To the reader: each result here is what a machine-learned model estimates the named functional would give, not a calculation or measurement. Some random noise has been added.

The ML-estimated r2SCAN+rVV10 prediction for the relaxed separation energy per unit area of Cr(110) bonded to NbN(110) (rock salt structure) with F impurities at 1.0e15 cm⁻² in between (remark: this method has passed no lab check, and failed one on pairs that react) is about 1.3 J/m^2.
The predicted work of separation (relaxed separated slabs minus the joined interface, per unit area, with the impurity on its preferred side) for Au(111) on W2C(111) (ζ-Fe2N structure) with 1.2e15 F atoms per square centimetre trapped beneath the film (remark: this method has passed no lab check, and failed one on pairs that react), using ML-estimated r2SCAN+rVV10, is about 0.30 J/m^2.
Here the work of separation for an interface holding 8.7 B atoms per square nanometre between Ir(111) and ZrO2(001) (baddeleyite structure) (remark: not checked against measurements) is given by ML-estimated r2SCAN as about 2.1 J/m^2.
Density functional theory with ML-estimated r2SCAN puts the work of separation for Cu3Au(111) on Co-ended CoSi(111) (FeSi structure) with Al at 0.44 monolayer coverage where the two meet (remark: not checked against measurements) at about 2.3 J/m^2.
As for Ca(111)/TiSi(210) (FeB structure) with 4.1 atoms/nm² of Si between film and substrate (remark: not checked against measurements), the interfacial work of separation (both surfaces relaxed, impurity retained by the one that binds it more strongly) with ML-estimated r2SCAN comes out at about 1.53 J/m^2.
When an overlayer of V(110) on K-ended KMgF3(001) (cubic perovskite structure) with 9.6 N atoms per square nanometre at the buried interface (remark: this method failed a lab check: a work of adhesion's change between two substrates) is treated with ML-estimated r2SCAN+rVV10, the relaxed work of separation (cost per unit area of detaching the film, with the impurity on the more favourable face) is about 0.53 J/m^2.
